Rough figures, taken from calculations and perturbed at random.

Our approximate DFT-HSE06 estimate of the E_mig for 3D diffusion for interstitial La (La_{i}) diffusion in rutile TiO2 (triply positive) (remark: The r2SCAN search in the smaller supercell gave a path whose top lies 0.3 eV above this path's highest saddle in that same cell; r2SCAN's barrier changed by -0.38 eV from the smaller supercell to the larger, so it may not be converged in the cell's size; In r2SCAN a form with the displaced host atom further from the guest, or the host further rearranged, lies up to 0.7 eV below the lowest compact form) is about 2.6 eV.
Method: approximate DFT-r2SCAN; property: segregation energy from bulk GaAs; structure: interstitial Cu at the In0.25Ga0.75As/GaAs(001) interface (areal density 1.56 × 10¹⁴ cm⁻²); value: -0.2 eV.
Based on approximate DFT-HSE06, the complex binding energy (energy cost of separating the pair) for neutral pair from neutral constituents for the (Ga_{Sn} + Va_{O}) complex in tetragonal SnO is estimated at about 0.0 eV.
Note on the In-for-Si substitution at plane 3, site 2 (4-fold coordinated by Si) in a-Ni0.50Si0.50-on-Si contact sample 4: impurity segregation energy from the bulk with approximate r2SCAN (VASP, relaxed, spin orbit: False) is about -0.26 eV.
If approximate DFT-r2SCAN is used for Ga_Ge or Ga_Si at the Ge/Si0.25Ge0.75(001) heterointerface (areal density 0.79 × 10¹⁴ cm⁻²) (remark: the alloy is an ordered stand-in), the resulting segregation energy from bulk Si0.25Ge0.75 is about -0.1 eV.
Note on the (K_{Sn} + Va_{O}) complex in alpha-SnO (No. 129) (remark: at or just beyond a band edge in HSE06): transition level (1+/1-) below E_c with approximate DFT-HSE06 is about 0.0 eV.
Estimated upper-bound migration barrier for 3D percolation for interstitial Sn (Sn_{i}) diffusion in wurtzite AlN (net charge +4) (remark: r2SCAN's barrier changed by -0.40 eV from the smaller supercell to the larger, so it may not be converged in the cell's size; In r2SCAN a form with the displaced host atom further from the guest, or the host further rearranged, lies up to 0.5 eV below the lowest compact form) (approximate DFT-r2SCAN): about 2.56 eV.
